Estimates for ideal, clean interfaces

Task: estimate the ML-r²SCAN+rVV10 result for Pm-3m MgAu(110) on Fm-3m Pb(111).
Answer: work of separation 1.28 J/m²

Q: What does ML-r²SCAN+rVV10 give for I4/mmm In(101) on Fm-3m AgBr(110) (remark: this method failed a lab check: work of separation)?
A: The work of separation is 0.8 J/m².

Task: estimate the ML-r²SCAN+rVV10 result for tetragonal CoPt (100) with a MAX-phase V₂GaC (101̄0) overlayer.
Answer: work of separation 3.14 J/m²

Task: estimate the ML-r²SCAN+rVV10 result for β′-TaRu (101) with a tetragonal Nb₅Te₄ (110) overlayer.
Answer: work of separation 2.14 J/m²